# Estimates from a network trained on simulations for known or invented materials

Crystal	Theory	Electron Schottky barrier [eV]
TiN (001)/matlockite-type LaOBr (001)	ML-r²SCAN+rVV10 with HSE06 band edges	0.48